Estimated by a model fitted to DFT

{"compound": "La2O3", "space_group": "P-3m1", "system": "Cl migration by the vacancy mechanism, hexagonal, on O's site, paired with a vacancy of O, charge +3", "method": "ML-r2SCAN meta-GGA", "migration barrier [eV]": 1.36}
{"compound": "quartz (silicon dioxide)", "space_group": "P3_221", "system": "B_{Si}–Sr_{Si} center", "method": "ML-predicted HSE06 hybrid DFT", "pair binding energy (positive = bound) for (B_{Si}-Sr_{Si})⁰ from B_{Si}⁰ + Sr_{Si}⁰ [eV]": 2.49}
{"compound": "rhombohedral LAO", "space_group": "R-3c", "system": "P_{O}–Ti_{Al} center", "method": "ML-predicted HSE06 hybrid DFT", "remark": "shallow levels aren't counted", "charge-state transition level (6+/4+) referenced to the VBM [eV]": 1.25}
{"compound": "monoclinic zirconium dioxide", "system": "Be_{i}–O_{i} center", "method": "estimated HSE06 hybrid DFT", "pair binding energy (positive = bound) for EF at the CBM [eV]": 0.19}